Wherever a method is named below, the value is a machine-learned estimate of what it would give, not a calculation or measurement. Some random noise has been added.

System: a single Nb interstitial adjacent to an extra Nb atom between lattice sites in Ge (Fd-3m) (remark: all defects neutral); functional: surrogate HSE06; defect-pair binding energy: 1.59 eV.
We consider Sb(0001) on LaOBr(001) (matlockite structure) with P at 0.56 monolayer coverage where the two meet (remark: not checked against measurements), for which the surrogate r2SCAN separation energy per unit area (after relaxation, impurity kept on the side that minimizes the energy) is 0.1 J/m².
If surrogate HSE06 is used for B substituting for Si with Hf occupying one Si site as its nearest neighbour in Si (remark: all defects neutral), the resulting pairwise binding energy is 0.6 eV.
The table lists the surrogate r2SCAN dopant segregation energy (best interface site relative to the semiconductor interior, negative if the interface is preferred) for a substitutional Zn atom at the interface between Rh and Si(111) (remark: an idealized interface) as -1.8 eV.
The neutral-state binding energy that surrogate HSE06 assigns to substitutional vanadium and an interstitial S atom in adjacent positions in the diamond lattice is 8.25 eV.
Our surrogate r2SCAN estimate of the bulk-to-interface transfer energy (dopant energy at the best interface site minus that in the semiconductor) for interstitial N at the interface between amorphous Tb2O3 and Si(001) (remark: an idealized interface; a learned potential made the glass) is -1.45 eV.
Going by surrogate HSE06, the binding energy (separated minus paired, all defects neutral) for one Ta atom in place of a host Zr atom as a nearest neighbour of the V_Zr defect in ZrO2 (P21/c) should be 3.9 eV.
For substitutional Au as a nearest neighbour of the Cu_i defect in silicon (remark: all defects neutral), the pairwise binding energy at the surrogate HSE06 level of theory is 1.20 eV.
With the surrogate r2SCAN+rVV10 functional, the relaxed work of separation for ζ-Fe2N-type Mo2C(111) coated with Li(110), with C at 9.2 atoms per nm² at the boundary (remark: this method has passed no lab check, and failed one on pairs that react) works out to about 2.4 J/m².
